Machine-learning estimates, not calculations

When tetragonal Sr2ZnN2(001) grown on monoclinic ZrO2(111) is calculated with ML-predicted r2SCAN+rVV10, the ideal work of separation is 0.82 J/m^2.

When cubic V3Sn(100) grown on TiSi2(010) [Cmcm] is calculated with ML-predicted r2SCAN+rVV10, the ideal work of separation is 4.26 J/m^2.

We ran ML-predicted r2SCAN+rVV10 on Pm-3m HoTl(111) on P-3m1 MgBr2(0001) (remark: this method failed a lab check: work of separation) and found that its ideal work of separation is 0.46 J/m^2.

We ran ML-predicted r2SCAN+rVV10 on trigonal Ni2In3(10-10) grown on tetragonal MgSiAs2(110) (remark: this method failed a lab check: work of separation) and found that its ideal work of separation is 1.96 J/m^2.

When hexagonal Ta5N6(0001) grown on trigonal Co2AlSi2(0001) is calculated with ML-predicted r2SCAN+rVV10, the ideal work of separation is 2.74 J/m^2.

When Pca21 ZrO2(110) on Cc Cu2GeS3(010) is calculated with ML-predicted r2SCAN+rVV10, the ideal work of separation is 1.3 J/m^2.

When pyrite-type PdAs2(111) grown on hexagonal Li3P(10-10) is calculated with ML-predicted r2SCAN+rVV10 (remark: this method failed a lab check: work of separation), the ideal work of separation is 1.37 J/m^2.

When cubic YP(100) grown on cubic PdCu3(110) is calculated with ML-predicted r2SCAN+rVV10, the ideal work of separation is 2.12 J/m^2.

When Pm-3m LaB6(111) on R-3m B13C2(0001) is calculated with ML-predicted r2SCAN+rVV10, the ideal work of separation is 3.58 J/m^2.

We ran ML-predicted r2SCAN+rVV10 on R-3c Al2O3(01-12) on F-43m BeS(100) and found that its ideal work of separation is 2.04 J/m^2.

When orthorhombic Y3Ge5(001) grown on cubic MgAu(111) is calculated with ML-predicted r2SCAN+rVV10, the ideal work of separation is 1.69 J/m^2.

We ran ML-predicted r2SCAN+rVV10 on P63/mmc Tl(0001) on Fm-3m Tl2PtCl6(111) (remark: this method failed a lab check: work of separation) and found that its ideal work of separation is 0.57 J/m^2.

When hexagonal YGa2(0001) grown on rhombohedral Y6WO12(10-11) is calculated with ML-predicted r2SCAN+rVV10 (remark: this method failed a lab check: work of separation), the ideal work of separation is 1.9 J/m^2.

We ran ML-predicted r2SCAN+rVV10 on orthorhombic YGe3(001) grown on cubic LiBr(110) (remark: this method failed a lab check: work of separation) and found that its ideal work of separation is 0.5 J/m^2.

When tetragonal CuInSe2(103) grown on cubic GaAs(110) is calculated with ML-predicted r2SCAN+rVV10, the ideal work of separation is 0.77 J/m^2.

When P63/mcm Sc5Si3(10-10) on R-3c FeBO3(10-11) is calculated with ML-predicted r2SCAN+rVV10 (remark: this method failed a lab check: work of separation), the ideal work of separation is 2.97 J/m^2.

When monoclinic HfO2(11-1) grown on trigonal BiPO4(10-10) is calculated with ML-predicted r2SCAN+rVV10, the ideal work of separation is 1.5 J/m^2.

When P-6m2 TaN(11-20) on R-3c NaNO3(0001) is calculated with ML-predicted r2SCAN+rVV10 (remark: this method failed a lab check: work of separation), the ideal work of separation is 3.41 J/m^2.

When bcc Li(110) grown on trigonal GeO2(10-11) is calculated with ML-predicted r2SCAN+rVV10 (remark: this method failed a lab check: work of separation), the ideal work of separation is 3.3 J/m^2.

We ran ML-predicted r2SCAN+rVV10 on tetragonal Ta2B(211) grown on β-Mo2N(101) and found that its ideal work of separation is 5.35 J/m^2.

We ran ML-predicted r2SCAN+rVV10 on PbWO4(101) with a Zn(0001) overlayer (remark: this method failed a lab check: a work of adhesion's change between two substrates) and found that its ideal work of separation is 0.45 J/m^2.

When ε-TaN-structured TaN(11−20) with a Ba(110) overlayer is calculated with ML-predicted r2SCAN+rVV10 (remark: this method has passed no lab check, and failed one on pairs that react), the ideal work of separation is 1.99 J/m^2.

We ran ML-predicted r2SCAN+rVV10 on hexagonal Pt2B(0001) grown on trigonal NiTe2(0001) and found that its ideal work of separation is 1.84 J/m^2.

When Pd2Si(10−11) with a Ce(001) overlayer is calculated with ML-predicted r2SCAN+rVV10 (remark: this method has passed no lab check, and failed one on pairs that react), the ideal work of separation is 3.14 J/m^2.